Machine-learning estimates for materials that may not exist (not calculations)

| compound | space group | system | theory | remark | result |
|---|---|---|---|---|---|
| amorphous SiO<sub>2</sub>/HfO<sub>2</sub> stack with an oxide layer whose cations are 75% niobium and 25% cerium | - | - | ML-r²SCAN | a learned potential made the glass; this method failed a lab check; the HfO2 is largely crystalline | ΔV<sub>T</sub> -0.384 V |
| Ba<sub>4</sub>In<sub>2</sub>Se<sub>5</sub>Te<sub>2</sub> (3 1 0) surface | P4/mbm | - | ML-r2SCAN+rVV10 | - | valence band maximum below the vacuum level 4.67 eV |
| R-3c NdAlO3(10-14) on P-3m1 CaZn2P2(10-11) | - | - | ML-r2SCAN+rVV10 | this method failed a lab check | interfacial work of separation 0.80 J/m^2 |
| melt-quenched amorphous FeTaSi (atomic ratio Fe:Ta:Si = 70:14:16) | - | - | ML-r²SCAN | a learned potential made the glass | per-atom formation energy -0.02 eV/atom |
| interface between Co(0001) and CeO<sub>2</sub>(110) | - | - | ML-r2SCAN+rVV10 with HSE06 band edges | - | n-type barrier height 0.79 eV |
| Ta<sub>2</sub>Co contact on ZnO(0001) | - | - | ML-r2SCAN with HSE06 band edges | this method failed a lab check | n-type barrier height -0.77 eV |
| YPt<sub>3</sub> contact on InGaAs<sub>2</sub>(110) | - | - | ML-r2SCAN with HSE06 band edges | this method failed a lab check | n-type barrier height -0.01 eV |
| sodium gadolinium aluminum oxide Na<sub>2</sub>GdAlO<sub>4</sub> | P2/c | - | ML-r²SCAN | - | ΔE<sub>f</sub> -2.80 eV/atom |
| Li2Be9Ga7Ru3 | C2/c | - | ML-r²SCAN | - | shear modulus μ 89 GPa |
| calcium hafnium oxide CaHfO<sub>3</sub> | Pm-3m | (1 1 0) facet | ML-r²SCAN | - | valence band maximum below the vacuum level 6.23 eV |
| C<sub>2</sub>H<sub>8</sub>OFI | P-1 | - | ML-r2SCAN+rVV10 | - | ΔE<sub>f</sub> -0.55 eV/atom |
| K3(S2O7)(HSO4) | P21/c | interstitial K | ML-r2SCAN with HSE06 band edges | further charges may be stable | (1+/0) donor level above the valence band 5.82 eV |
| hafnium aluminum boride Hf<sub>4</sub>AlB<sub>3</sub> | Cm | - | ML-r²SCAN | - | electrical resistivity at 300 K 26.7 μΩ cm |
| calcium iron sulfide Ca<sub>3</sub>FeS<sub>4</sub> | P4/mmm | - | ML-HSE | - | electronic contribution to the dielectric constant 5.28 |
| Br<sub>4</sub>Cl<sub>2</sub>KLi<sub>4</sub>Tl | P-1 | - | ML-r2SCAN+rVV10 | - | valence-band hole effective mass 2.14 mₑ |
| interface between Cu(001) and quartz-structured SiO<sub>2</sub>(0001) | - | - | ML-r2SCAN+rVV10 with HSE06 band edges | - | n-type barrier height 2.31 eV |
| Ru-Cu-Zn compound RuCu<sub>2</sub>Zn<sub>5</sub> | I4/mmm | - | ML-r²SCAN | - | shear modulus μ 57 GPa |
| SrCuScSe2Te | Cmcm | Mg on Sc's site | ML-r2SCAN with HSE06 band edges | further charges may be stable | (0/1-) acceptor level above the valence band 0.01 eV |
| C<sub>11</sub>H<sub>12</sub>Cl<sub>2</sub> | P-1 | - | ML-r2SCAN+rVV10 | - | predicted band gap 3.76 eV |
| glassy TaBaN (atomic ratio Ta:Ba:N = 56:19:25, 2.802 g/cm3) | - | - | ML-r2SCAN+rVV10 | a learned potential made the glass | per-atom formation energy -0.22 eV/atom |
| NH4ReO4 | P21/c | - | ML-r2SCAN+rVV10 | - | predicted band gap 4.39 eV |
| La2OBr3 | C2/m | La on Br's site | ML-HSE | further charges may be stable | (0/1-) acceptor level above the valence band 1.13 eV |
| protactinium iridium antimonide Pa<sub>3</sub>Ir<sub>3</sub>Sb<sub>4</sub> | I-43d | - | ML-r²SCAN | - | predicted band gap 0.42 eV |
| Cmcm CrB(010) on P-3m1 PtSe2(0001) | - | - | ML-r2SCAN+rVV10 | this method failed a lab check | interfacial work of separation 2.14 J/m^2 |